Surrogate-model predictions

crystal  theory  remark  work of separation W_sep [J m-2]
P63/mmc Ti3SiC2(0001) on I4/mcm Hf2Ge(101)  ML-predicted r²SCAN+rVV10  -  3.62
chalcopyrite AgAlTe2(103)/hexagonal InGaO3(0001)  ML-predicted r²SCAN+rVV10  -  1.3
D88 Ti5Si3(10-10)/cubic Cu3VS4(110)  ML-predicted r²SCAN+rVV10  this method failed a lab check: work of separation  2.61
CsCl-type HoMg(100)/hexagonal La(0001)  ML-predicted r²SCAN+rVV10  -  1.84